Surrogate-model predictions

corundum (Al2O3), defect pair of the N interstitial and a Ca substitutional on Al by ML-predicted hybrid DFT (HSE06) → pair binding energy for (Ca_Al-N_i)⁻¹ formed from Ca_Al⁻¹ + N_i⁰ (> 0 is attractive) 0.31 eV